Learned estimates of DFT results for possibly hypothetical materials (not calculations):

| crystal | symmetry | case | theory | result |
|---|---|---|---|---|
| Cs₃Hf₂KO₆ | P2₁/m, no. 11 | - | ML-DFT (r2SCAN) | hole eff. mass 5.5 mₑ |
| Al₂Br₈LiRb | R-3, no. 148 | - | ML-r2SCAN+rVV10 | hole eff. mass 5.8 mₑ |
| AlF₈GaGe | Pmm2, no. 25 | - | ML-r2SCAN+rVV10 | hole eff. mass 3.4 mₑ |
| CdGeK₂ | Cmcm, no. 63 | - | ML-DFT (r2SCAN) | hole eff. mass 1.01 mₑ |
| AsMg₃P | P2₁/m, no. 11 | - | ML-r2SCAN+rVV10 | hole eff. mass 0.68 mₑ |
| Al₄Ba₁₁H₁₈O₁₁Ru₃ | P2₁, no. 4 | - | ML-DFT (r2SCAN) | hole eff. mass 22.1 mₑ |
| LiO₆Sn₂Y | C2/c, no. 15 | - | ML-DFT (r2SCAN) | hole eff. mass 3.7 mₑ |
| Ca₃MgOSb₂ | R-3m, no. 166 | carriers: holes | ML-HSE06 with spin-orbit coupling where it matters, averaged at 300 K, over all directions | average hole effective mass (HSE06) 0.34 mₑ |
| C₂Na₂O₆Zn | P-1, no. 2 | - | ML-r2SCAN+U | hole eff. mass 4.6 mₑ |
| K2NaUBr6 | P21/c | - | ML-r2SCAN+U+rVV10 | hole eff. mass 34 mₑ |
| AlCa₆CoFe₂O₁₂ | P3, no. 143 | - | ML-r2SCAN+U | hole eff. mass 9.0 mₑ |
| AlCdLiTe₃ | C222₁, no. 20 | - | ML-r2SCAN+rVV10 | hole eff. mass 0.80 mₑ |
| F₁₈K₂NaRuZr₃ | P-1, no. 2 | - | ML-DFT (r2SCAN) | hole eff. mass 48 mₑ |
| As₄O₁₂STe | P321, no. 150 | - | ML-r2SCAN+rVV10 | hole eff. mass 2.13 mₑ |
| RbHgSbF6 | P312 | - | ML-r2SCAN+rVV10 | hole eff. mass 9.1 mₑ |
| B₁₂H₁₂Rb₂ | Fm-3, no. 202 | - | ML-DFT (r2SCAN) | hole eff. mass 15.6 mₑ |
| Ca3TiPb2F18 | C2 | - | ML-DFT (r2SCAN) | hole eff. mass 18.0 mₑ |
| Li₂Se | Fm-3m, no. 225 | - | ML-DFT (r2SCAN) | hole eff. mass 1.02 mₑ |
| C₂₀H₂₀Cl₂N₂O₄ | P-1, no. 2 | - | ML-r2SCAN+rVV10 | hole eff. mass 8.3 mₑ |
| SrMgAsBr | R-3m | - | ML-r2SCAN+rVV10 | hole eff. mass 1.47 mₑ |
| F₆Fr₂GdLi | P-1, no. 2 | - | ML-DFT (r2SCAN) | hole eff. mass 16.7 mₑ |
| C10H20ZnN10O10 | P-1 | - | ML-r2SCAN+rVV10 | hole eff. mass 12.6 mₑ |
| CH₃N₄NaO₂ | P2₁/c, no. 14 | - | ML-r2SCAN, averaged at 300 K, over all directions | ⟨m_h*⟩ 10.8 mₑ |
| Ag₅Ba₂LaS₆ | C2/m, no. 12 | - | ML-DFT (r2SCAN) | hole eff. mass 1.12 mₑ |
| CuHg2NiF8 | P-1 | - | ML-r2SCAN+U | hole eff. mass 8.7 mₑ |
| O₁₁Ti₄Y₂ | R-3c, no. 167 | - | ML-DFT (r2SCAN) | hole eff. mass 2.62 mₑ |
| Br₈Cl₃In₃K₄Pb₂ | P1, no. 1 | - | ML-r2SCAN+rVV10 | hole eff. mass 0.54 mₑ |
| Lu2TiO5 | Cmcm | - | ML-DFT (r2SCAN) | hole eff. mass 1.59 mₑ |
| Li₂O₅PuRb | Immm, no. 71 | - | ML-DFT (r2SCAN) | hole eff. mass 3.5 mₑ |
| GdCuMg2Se4 | Cmcm | - | ML-DFT (r2SCAN) | hole eff. mass 0.83 mₑ |
| BaMgO₂ | Pnma, no. 62 | - | ML-DFT (r2SCAN) | hole eff. mass 2.68 mₑ |
| AlBaGaSe₄ | P6₃/mmc, no. 194 | - | ML-r2SCAN+rVV10 | hole eff. mass 0.89 mₑ |